# Values estimated by a neural network for real and hypothetical materials (not first-principles results)

We ran ML-HSE06 on Mn₂FeZnO₆ in P1 and found that its electronic dipole polarizability is 15.2 Å³ per formula unit.
When Ba2SiTe4 in P21/m is calculated with ML-r2SCAN and r2SCAN+rVV10, the electronic dipole polarizability is 40.2 Å³ per formula unit.
We ran ML-r²SCAN on LaY₃Hf₂S₁₀ in C2 and found that its electronic dipole polarizability is 59.7 Å³ per formula unit.
We ran ML-HSE06 on CuZn(OH)₃Cl in P2₁/m and found that its electronic dipole polarizability is 9.7 Å³ per formula unit.
When KTbSiSe4 in P21 is calculated with ML-HSE06, the electronic dipole polarizability is 25.6 Å³ per formula unit.
We ran ML-HSE06 on Hf2Pt2AlSb in I-42d and found that its electronic dipole polarizability is 23.5 Å³ per formula unit.
We ran ML-r2SCAN+U and HSE06 on RuS₂ in I4/m and found that its electronic dipole polarizability is 9.2 Å³ per formula unit.
When Mg₂MnH₄F₂ in Pnma is calculated with ML-HSE06, the electronic dipole polarizability is 7.9 Å³ per formula unit.
When MnCrVO₆ in P-1 is calculated with ML-r2SCAN+U, the electronic dipole polarizability is 15.4 Å³ per formula unit.
We ran ML-HSE06 on ZnIn₂SeS₃ in P1 and found that its electronic dipole polarizability is 25.2 Å³ per formula unit.
When Sr₂Ti₄O₉F₂ in C2/m is calculated with ML-HSE06, the electronic dipole polarizability is 25.8 Å³ per formula unit.
We ran ML-r²SCAN on LiAsF₆ in R-3 and found that its electronic dipole polarizability is 5.33 Å³ per formula unit.
We ran ML-HSE06 on BiLaO₂S in P4mm and found that its electronic dipole polarizability is 14.7 Å³ per formula unit.
We ran ML-r²SCAN on Cd₃VTe₃S in R3m and found that its electronic dipole polarizability is 41.1 Å³ per formula unit.
When ludwigite Ni₂MnO₂(BO₃) is calculated with ML-HSE06, the electronic dipole polarizability is 11.1 Å³ per formula unit.
When InTaO₃ in C2/m is calculated with ML-r²SCAN, the electronic dipole polarizability is 11.8 Å³ per formula unit.
We ran ML-HSE06 on MgTa2O6 in Pbcn and found that its electronic dipole polarizability is 12.3 Å³ per formula unit.
When Ba₂FePaO₆ in Fm-3m is calculated with ML-HSE06, the electronic dipole polarizability is 19.1 Å³ per formula unit.
We ran ML-r²SCAN on K₂CaH₄ in C2/c and found that its electronic dipole polarizability is 12.4 Å³ per formula unit.
We ran ML-HSE06 on Ba₂GeTe₄ in P-1 and found that its electronic dipole polarizability is 42.3 Å³ per formula unit.
We ran ML-r²SCAN on Al₃Fe₄P₆SN₃₉ in C2 and found that its electronic dipole polarizability is 58.8 Å³ per formula unit.
When Ba₄CaTiNb₂O₁₂ in R-3m is calculated with ML-r²SCAN, the electronic dipole polarizability is 38.3 Å³ per formula unit.
We ran ML-HSE06 on BiRhCl₆ in R-3 and found that its electronic dipole polarizability is 25.5 Å³ per formula unit.
When LiB6N in Amm2 is calculated with ML-HSE06, the electronic dipole polarizability is 8.7 Å³ per formula unit.